Surrogate-model predictions

Calculations on the Ca(111)/monazite-type LaPO$_{4}$(001) interface with surrogate r²SCAN+rVV10 (remark: this method failed a lab check: a work of adhesion's change between two substrates) yield an interfacial cleavage energy of 1.02 J m-2.